Estimated by a model fitted to DFT

## Al2O3 [R-3c], diffusing W interstitials carrying total charge +3, corundum
ML-HSE06 results
activation energy for migration: 3.6 eV

## litharge-type SnO, C_O–V_O pair, q = +2
ML-predicted r2SCAN results
long-range migration barrier: 1.4 eV

## A-La2O3, As on O's site next to interstitial H
ML-HSE06 results
remark: shallow levels aren't counted
transition level below conduction band (+6/+4): 3.76 eV

## SiGe, ordered as zinc blende (the real alloy is random), Ca_Ge-Na_i pair
ML-HSE06 results
complex binding energy with E_F at the valence band's top: 0.5 eV

## germanium, empty Ge lattice site in the first coordination shell of Zn substituting for Ge
surrogate HSE06 results
binding energy evaluated at mid-gap: 0.74 eV

## alpha-quartz GeO2 [P3121], C substituting for O next to Sc substituting for Ge
estimated HSE06 results
remark: shallow levels aren't counted
position of the +1/0 level above the VBM: 3.26 eV

## tetragonal SrTiO3, Mg on Ti's site next to Sn on Sr's site
surrogate HSE06 results
fixed-charge binding energy (q = 0): 0.31 eV

## monoclinic HfO2 [P21/c], F substituting for O paired with an extra, interstitial Cu atom
ML-predicted HSE06 results
remark: shallow levels aren't counted
ε(+3/+2) − E_V: 2.07 eV

## wurtzite GaN [P63mc], nearest-neighbour configuration of the Re_Ga substitutional defect and B on the Ga sublattice
ML-HSE06 results
association energy for B_Ga(0) + Re_Ga(-1) → B_Ga–Re_Ga(-1): 0.29 eV

## beta-SiC, Ga occupying one Si site immediately neighbouring Bi on the C sublattice
ML-HSE06 results
binding energy (positive if they attract) (between neutral defects): 2.56 eV

## wurtzite AlN, Ge on Al's site next to Te on N's site
ML-estimated HSE06 results
remark: shallow levels aren't counted
transition level above valence band (+2/0): 3.77 eV

## wurtzite ZnO, Fe interstitial adjacent to Ag substituting for Zn
ML-HSE06 results
Fermi-level-dependent binding energy at the valence band's top: 0.68 eV

## rutile TiO2 [P42/mnm], nearest-neighbor pair of Y replacing a Ti atom and S substituting for O
estimated HSE06 results
binding energy associated with S_O(+8) + Y_Ti(-1) → S_O–Y_Ti(+7): 0.57 eV

## diamond, one P atom in place of a host C atom immediately neighbouring a single Cr interstitial
ML-predicted HSE06 results
remark: shallow levels aren't counted
ε(+2/+1) measured down from the conduction band edge: 3.07 eV

## hafnon, HfSiO4, one La atom in place of a host Hf atom and Br substituting for O side by side
ML-HSE06 results
remark: shallow levels aren't counted
transition level above valence band (+1/0): 0.74 eV

## tungstenite (WS2) [P63/mmc], S monovacancy with one Se atom in place of a host S atom as its nearest neighbour
ML-HSE06 results
remark: shallow levels aren't counted
E(0/-1) − E_VBM: 1.05 eV

## BN [F-43m], C_N-K_i complex
estimated HSE06 results
binding energy, neutral complex from neutral partners: 5.83 eV

## tetragonal ZrO2, -4 state of Sn_Zr with a neighbouring V_Zr
surrogate r2SCAN results
migration enthalpy: 2.83 eV

## Hf0.5Zr0.5O2 in hafnia's polar orthorhombic form, with Hf and Zr in alternate (001) planes, Be_Zr substitution next to Si replacing an O atom
surrogate HSE06 results
remark: shallow levels aren't counted
E(+4/+2) − E_VBM: 2.63 eV

## β-Ga2O3 [C2/m], Cd at a site normally held by Ga with As at a site normally held by O as its nearest neighbour
surrogate HSE06 results
binding energy for As_O(0) + Cd_Ga(-1) → As_O–Cd_Ga(-1): 0.11 eV

## zinc-blende GaP, P-site Se with an adjacent P vacancy in the +2 charge state
ML-predicted r2SCAN results
migration barrier: 2.73 eV

## zinc-blende ZnTe, interstitial Sb atom carrying total charge +1
estimated HSE06 results
migration barrier: 0.74 eV

## zinc-blende GaSb, Li substituting for Ga immediately neighbouring Se substituting for Sb
surrogate HSE06 results
neutral complex dissociation energy: 1.72 eV

## rhombohedral LaAlO3, complex of germanium on the aluminum site and scandium in place of one aluminum atom
ML-estimated HSE06 results
binding energy for E_F pinned at the conduction band's bottom: 0.05 eV

## InP [F-43m], Cl migration by the vacancy mechanism, zinc-blende, on P's site, paired with a vacancy of P, charge +1
ML-predicted r2SCAN results
kinetic barrier to long-range diffusion: 2.2 eV

## MgO [Fm-3m], nitrogen substituting for oxygen beside carbon replacing a magnesium atom
surrogate HSE06 results
remark: shallow levels aren't counted
-1/-3 level below the conduction band minimum: 0.27 eV

## cubic CaF2, As_F-H_i pair
estimated HSE06 results
remark: shallow levels aren't counted
thermodynamic charge transition level (+1/0) from the valence band: 4.09 eV

## β-Si3N4, nearest-neighbour pair of Hf occupying one Si site and one Be atom in place of a host Si atom
ML-predicted HSE06 results
remark: shallow levels aren't counted
0/-1 ionization level above the VBM: 0.86 eV

## Si-I, Pt on Si's site next to interstitial Co
ML-HSE06 results
fixed-charge binding energy (q = -1): 1.22 eV

## In2O3, O-site C with an adjacent O vacancy in the 0 charge state, bixbyite
ML-predicted r2SCAN results
long-range migration barrier: 1.96 eV

## zinc-blende ZnS, interstitial Ge carrying total charge +1
estimated r2SCAN results
hopping barrier for long-range diffusion: 0.75 eV